Pd(111)/B-type pentoxide-structured Ta2O5(110) stack by ML-r2SCAN+rVV10 (remark: this method failed a lab check) → reversible work per unit area to separate the interface into two free surfaces 1.22 J/m2
CoAl(110)/tugarinovite-structured MoO2(−101) stack by ML-r2SCAN+rVV10 (remark: this method failed a lab check) → reversible work per unit area to separate the interface into two free surfaces 1.92 J/m2
Ti(0001)/Mo-terminated CuAl2-structured Mo2B(001) stack by ML-r2SCAN+rVV10 (remark: this method failed a lab check) → reversible work per unit area to separate the interface into two free surfaces 5.18 J/m2
In(101)/B-terminated CuAl2-structured Mo2B(001) stack by ML-r2SCAN+rVV10 (remark: this method failed a lab check) → reversible work per unit area to separate the interface into two free surfaces 1.98 J/m2
Li(110)/SiO2(001) (α-cristobalite type) stack by ML-r2SCAN+rVV10 (remark: this method failed a lab check) → reversible work per unit area to separate the interface into two free surfaces 2.38 J/m2
RuAl(110) on ZrSiO4(101) (zircon structure) by ML-r2SCAN+rVV10 (remark: this method failed a lab check) → reversible work per unit area to separate the interface into two free surfaces 1.40 J/m2
AgMg(110)/CrB-structured YSi(111) stack by ML-r2SCAN+rVV10 (remark: this method failed a lab check) → reversible work per unit area to separate the interface into two free surfaces 1.73 J/m2
CuAu(101)/wurtzite-structured GaN(10−10) stack by ML-r2SCAN+rVV10 (remark: this method failed a lab check) → reversible work per unit area to separate the interface into two free surfaces 1.73 J/m2